Surrogate-model predictions for real and hypothetical materials (not calculations).

With ML-DD-RSH-CAM, we obtain for a missing Te atom in rhombohedral ZnMgTeS (R3m, rhombohedral) (remark: further charges may be stable) a (0/−) charge transition level above the VBM of 2.30 eV.
Calculations on RuAl(110)/HfGeO4(001) with ML-r2SCAN+rVV10 (remark: this method failed a lab check) yield an interface separation energy of 1.48 J m-2.
Calculations on cubic ZnPdMgY (F-43m, cubic) with ML-DFT (r2SCAN) yield an intrinsic resistivity at 300 K of 18.5 μΩ·cm.
Calculations on melt-quenched amorphous P0.86Te0.14 with ML-r2SCAN+rVV10 (remark: a learned potential made the glass) yield a Young modulus of 27.0 GPa.
Calculations on Im-3m Na(111) on I41/a CaZnF4(001), fit 2 with ML-r2SCAN+rVV10 (remark: this method failed a lab check) yield a work of separation per unit area of 0.62 J m-2.
Calculations on monoclinic SnGe2S6 (C2/c, monoclinic) (temperature: 300 K) with ML-DFT (r2SCAN) yield an isotope-pure lattice thermal conductivity (LTC) of 1.34 W/mK.
Calculations on hexagonal W2TaTlSe6 (P-62m, hexagonal) with ML-DFT (r2SCAN) yield an ion-clamped dielectric constant (r²SCAN) of 11.4.
With an ML model of a dielectric-dependent hybrid + spin-orbit coupling, we obtain for K0.5Na0.5Ta0.5Nb0.5O3/BaZrO3 on PbSnO3(001) (remark: this method failed a lab check) a conduction band lineup (BaZrO3 measured from K0.5Na0.5Ta0.5Nb0.5O3) of 1.62 eV.
Calculations on the Zr5Si3/GaN(10-10) contact with ML-r2SCAN with HSE06 band edges (remark: this method failed a lab check) yield a barrier height ΦBn of 0.80 eV.
Calculations on melt-quenched amorphous silicon calcium oxynitride (Si0.81Ca0.19O1.626N0.122) with ML-r2SCAN+rVV10 (remark: a learned potential made the glass) yield a Young modulus of 74 GPa.
With an ML model of a dielectric-dependent hybrid + spin-orbit coupling, we obtain for the AgNbO3/Y0.5Bi0.5Al0.25Sc0.75O3 heterojunction, coherently strained to (001)-oriented LaScO3 (remark: this method failed a lab check) a valence band lineup (AgNbO3 measured from Y0.5Bi0.5Al0.25Sc0.75O3) of -0.01 eV.
With ML-DFT (r2SCAN), we obtain for a neutral missing W atom in tetragonal NiW3 (P4/mmm, tetragonal) (W-rich chemical potentials) a formation energy of 2.93 eV.
With ML-DFT (r2SCAN), we obtain for orthorhombic Al3CdAs3Se (0 1 0) (Pmn2_1, orthorhombic) an ionisation energy of 5.36 eV.
Calculations on amorphous B33Al32Si29Ba6 oxide with ML-r2SCAN+rVV10 (remark: a learned potential made the glass) yield a density of 2.55 g/cc.
With ML-DFT (r2SCAN), we obtain for PdB2O4 (I-42d) an αV/3 at 300 K of 3.5 ppm/K.
Calculations on monoclinic Si2Sn4Sb3Te6AsS8 (Pc, monoclinic) with ML-r2SCAN+rVV10 yield a ΔEf of -0.35 eV/atom.
With ML-DFT (r2SCAN), we obtain for orthorhombic La2LiRbO4 (Cmcm, orthorhombic) a ΔEf of -2.93 eV/atom.
Calculations on melt-quenched amorphous Ge0.55Se0.45 with ML-r2SCAN+rVV10 (remark: a learned potential made the glass) yield a density of 4.83 g/cc.
With ML-DFT (r2SCAN), we obtain for rhombohedral Sr3As2O8 (R-3m, rhombohedral) an ion-clamped dielectric constant (r²SCAN) of 3.18.
Calculations on Mn7Al3Ga6Rh2 (Pm) with ML-DFT (r2SCAN) yield a bulk modulus B of 100 GPa.
Calculations on trigonal NbTa2B6 (01-13) (P-3m1, trigonal) with ML-DFT (r2SCAN) yield a workfunction of 4.33 eV.
With ML-hybrid DFT (HSE06), we obtain for amorphous La47As34Mg14Ti5 oxynitride with 23% N (remark: a learned potential made the glass) an estimated gap with tail states of 3.83 eV.
Calculations on monolayer WSi2N4 on NiSi2(111) with ML-r2SCAN+rVV10 with HSE06 band edges (remark: this method failed a lab check) yield a barrier height ΦBn of 1.47 eV.
With ML-r2SCAN+rVV10, we obtain for melt-quenched amorphous Si0.64Zn0.21Y0.15O1.72 (remark: a learned potential made the glass) a Young modulus of 74 GPa.
With ML-DFT (r2SCAN), we obtain for orthorhombic SnAgZrMg (0 1 0) (Pmmm, orthorhombic) a workfunction of 3.85 eV.
With ML-DFT (r2SCAN), we obtain for the (210) surface of CuSn4Se4S4 (F-43m) a workfunction of 4.97 eV.
Calculations on orthorhombic FeIn2Mn3Li4O10 (Ibca, orthorhombic) with ML-r2SCAN+U and HSE06 yield a static relative permittivity of 15.5.
Calculations on amorphous Nb54H46 at 1.895 g/cm³ with ML-r2SCAN+rVV10 (remark: a learned potential made the glass) yield a ΔE_form of -0.12 eV/atom.
Calculations on orthorhombic Al4BaSe7 (Pmn2_1, orthorhombic) with ML-DFT (r2SCAN) yield a me* of 0.50 m0.
With ML-r2SCAN+rVV10, we obtain for trigonal Te(10-10) covered by monoclinic HgCdO2(100) (remark: this method failed a lab check) a work of separation per unit area of 0.41 J m-2.
Calculations on the (011) surface of Ag2MgGeSe4 (Pc) with ML-r2SCAN+rVV10 yield a surface energy of 0.40 J m-2.
With ML-DFT (r2SCAN), we obtain for orthorhombic Zr2Ba3Se7 (0 1 0) (Fmm2, orthorhombic) a surface energy of 0.39 J m-2.